Wherever a method is named below, the value is a machine-learned estimate of what it would give, not a calculation or measurement. Some random noise has been added.

Result for Pd on Ge's site next to interstitial H in diamond-cubic Ge (Fd-3m), ML-predicted HSE06 hybrid DFT level, association energy (positive if bound) for neutral pair from neutral constituents: 1.56 eV.
In the case of Be substituting for Si at the interface of Si(110) with an overlayer of PdGa5 (remark: an idealized interface), the interface segregation energy (lowest-energy interface site minus semiconductor bulk site) from ML-predicted r2SCAN meta-GGA is -1.26 eV.
In the ML-predicted HSE06 hybrid DFT description of the (C_Zn–P_S) defect complex in zinc-blende ZnS, the binding energy (positive if they attract) (between neutral defects) is about 4.3 eV.
Here the relaxed adhesion energy (work per area to split the interface, minimized over which surface keeps the impurity) for an overlayer of Os(0001) on ZnO(10-10) with 9.9 atoms/nm² of N at the buried interface (remark: this method failed a lab check: a work of adhesion's change between two substrates) is given by ML-predicted r2SCAN+rVV10 as 1.2 J/m^2.
Checked the ML-predicted r2SCAN meta-GGA interfacial dopant segregation energy for one Hf atom in an interstitial position at the interface between Cd and Si(110) (remark: an idealized interface) and got -2.12 eV.
Density functional theory with ML-predicted r2SCAN meta-GGA puts the bulk-to-interface transfer energy (dopant energy at the best interface site minus that in the semiconductor) for an interface between Rh and Si(001) containing interstitial Pd (remark: an idealized interface) at about -1.64 eV.
ML-predicted r2SCAN meta-GGA puts the interfacial segregation energy for one B atom in place of a host Si atom at the Zr5Ge3 (Mn5Si3 type)/SiGe(001) interface (remark: an idealized interface) at about -1.0 eV.
Our ML-predicted HSE06 hybrid DFT estimate of the association energy for neutral pair from neutral constituents (> 0 is attractive) for H on O's site next to interstitial S in Cu2O (Pn-3m) is 1.96 eV.
Note on a complex of one vacancy and one P and three Zn on adjoining lattice sites in diamond-cubic Ge (remark: all defects neutral): total cluster binding energy with ML-predicted HSE06 hybrid DFT is 4.2 eV.
Modelling the Cu(111)/LiF(110) boundary decorated with N at 1/3 monolayer coverage (remark: not checked against measurements) with ML-predicted r2SCAN meta-GGA, one finds that the work of separation (relaxed, with the impurity staying on whichever surface gives the lower energy) is 0.1 J/m^2.
We consider Cu(111) on baddeleyite-type HfO2(-111) with O at 3.4 atoms per nm² trapped beneath the film (remark: not checked against measurements), for which the ML-predicted r2SCAN meta-GGA separation energy per unit area (after relaxation, impurity kept on the side that minimizes the energy) is about 1.37 J/m^2.
The pairing energy (isolated neutral defects minus neutral pair, positive if bound) that ML-predicted HSE06 hybrid DFT assigns to one Mo atom adsorbed on the sheet with N occupying one Se site as its nearest neighbour in single-layer MoSe2 is 1.39 eV.
For the Eb for neutral defects (positive if bound) of the Ru-Bi pair (Ru_W–Bi_Se) in 2H-tungsten diselenide, ML-predicted HSE06 hybrid DFT yields 1.0 eV.
The interstitial binding energy (relative to the existing neutral cluster and a distant neutral interstitial, positive if bound) obtained with ML-predicted HSE06 hybrid DFT for the dopant-decorated vacancy In3V in diamond-cubic Ge (Fd-3m) with the Ag_i defect attached is 2.0 eV.
